Estimated by a model fitted to DFT

compound; theory; remark; work of separation [J/m²]
P6/mmm YGa2(0001) on F-43m SiC(110); estimated r2SCAN+rVV10; this method failed a lab check: work of separation; 2.93
Ni2Ge (100) deposited on GdNbO4 (010); estimated r2SCAN+rVV10; this method failed a lab check: work of separation; 1.01
K (110) bonded to Si-terminated Mo5Si3 (110); estimated r2SCAN+rVV10; this method has passed no lab check, and failed one on pairs that react; 1.09
Pm-3m Ti3AlC(100) on R-3m RbDyS2(0001); estimated r2SCAN+rVV10; this method failed a lab check: work of separation; 0.28
MoP (0001) deposited on CuAl2 (101); estimated r2SCAN+rVV10; -; 4.06
NaCl (110) deposited on Bi2Sn2O7 (110); estimated r2SCAN+rVV10; -; 0.44
cubic GeTe (100) deposited on KZnF3 (100); estimated r2SCAN+rVV10; -; 0.54
FePt (101) deposited on AlP (100); estimated r2SCAN+rVV10; this method failed a lab check: work of separation; 2.12
Gd2BiO2 (001) deposited on PtSe2 (0001); estimated r2SCAN+rVV10; -; 2.22
I4/mcm TiSb2(101) on Pnma Cr3C(010); estimated r2SCAN+rVV10; -; 3.66
Fm-3m Pt(111) on Pna21 BeSiN2(100); estimated r2SCAN+rVV10; this method failed a lab check: work of separation; 3.09
Sc (0001) bonded to Pd2Si (11−21); estimated r2SCAN+rVV10; this method has passed no lab check, and failed one on pairs that react; 3.73
PdCoO2 (0001) deposited on In2Si2O7 (010); estimated r2SCAN+rVV10; this method failed a lab check: work of separation; 2.41
ScSe (100) deposited on MgAu (111); estimated r2SCAN+rVV10; -; 1.24
HoMg (100) deposited on Nb5Se4 (110); estimated r2SCAN+rVV10; -; 2.01
Cmcm TiSi2(010) on P2/c InNbO4(010); estimated r2SCAN+rVV10; this method failed a lab check: work of separation; 2.56
Rh (111) bonded to LaB6 (111); estimated r2SCAN+rVV10; this method has passed no lab check, and failed one on pairs that react; 3.4
Mo2B (001) deposited on MgBr2 (0001); estimated r2SCAN+rVV10; this method failed a lab check: work of separation; 0.32
SnSe (010) (Cmcm) deposited on rhombohedral Ga2O3 (10-11); estimated r2SCAN+rVV10; -; 0.63
YAg (110) deposited on KMgH3 (110); estimated r2SCAN+rVV10; this method failed a lab check: work of separation; 1.09
Co2MnSi (110) deposited on Mo3Ga (110); estimated r2SCAN+rVV10; -; 4.51
Tl(0001) on LiF(110) (rock salt structure); estimated r2SCAN+rVV10; this method failed a lab check: a work of adhesion's change between two substrates; 0.35
TaTe4 (100) deposited on Y2SiO5 (10-1); estimated r2SCAN+rVV10; this method failed a lab check: work of separation; 0.36
CdP2 (100) deposited on MgSe (100); estimated r2SCAN+rVV10; -; 0.46